This document contains no calculations or measurements, only machine-learned estimates of what each named method would give. Some random noise has been added.

If you need the interface segregation energy (lowest-energy interface site minus semiconductor bulk site) for the V3Si/SiGe(001) heterointerface hosting an extra Hf atom between lattice sites (remark: an idealized interface), estimated r²SCAN gives -2.70 eV.
The entry for an extra Ru atom between lattice sites at the Au/Si(001) interface (remark: an idealized interface) records the estimated r²SCAN dopant segregation energy as -1.45 eV.
Based on estimated r²SCAN, the segregation energy (dopant energy at the best interface site minus that inside the semiconductor) for In on the Ge sublattice at the interface of Ge(110) with an overlayer of Sc (remark: an idealized interface) is estimated at -1.33 eV.
At the estimated r²SCAN level, the segregation energy (minimum dopant energy over interface sites minus its energy within the semiconductor) for an extra N atom between lattice sites at the interface of Al2O3 on Si3Ge(001) (remark: an idealized interface; a learned potential made the glass) is -2.5 eV.
With the estimated r²SCAN functional, the minimum segregation energy (interface minus semiconductor interior, at the most favourable site) for Zn substituting for Si at the boundary between Si(111) and a film of Rh (remark: an idealized interface) works out to -1.9 eV.
The bulk-to-interface segregation energy obtained with estimated r²SCAN for VGe2 on SiGe(110) with substitutional B on the Si site at the interface (remark: an idealized interface) is -0.2 eV.
Note that the estimated r²SCAN interfacial segregation energy for a single Ta interstitial at the Si(111) face beneath a layer of Fe3Si (D03) (remark: an idealized interface) is -5.15 eV.
Question: For substitutional P on the Si site at an interface site in the V3Si/SiGe(110) stack (remark: an idealized interface), what is the interfacial dopant segregation energy in estimated r²SCAN? Answer: about -1.65 eV.
The short answer is that the estimated r²SCAN bulk-to-interface transfer energy (dopant energy at the best interface site minus that in the semiconductor) for an extra Na atom between lattice sites sitting between the VCoSi (relaxed from COD 8102916) film and the Si(111) surface (remark: an idealized interface) is -1.1 eV.
Estimated r²SCAN interfacial segregation energy for an interstitial Hf atom in the interfacial region of PdGa/Si(111) (remark: an idealized interface): -2.7 eV.
This section concerns Te occupying one Si site at the Si(111) face beneath a layer of Rh (remark: an idealized interface), whose interfacial segregation energy (energy at the preferred interface site, taking the semiconductor interior as zero) in estimated r²SCAN is about -1.58 eV.
